compound, symmetry, functional, total (electronic + ionic) dielectric constant
Ca5As8, C2/m, ML-r2SCAN and r2SCAN+rVV10, 18
Ca6ScAl(BO3)6, R-3, ML-r2SCAN0, 10
CdMg2S3, Cc, ML-r²SCAN, 7
Na2GaBO4, "C2/m, monoclinic", ML-r²SCAN, 7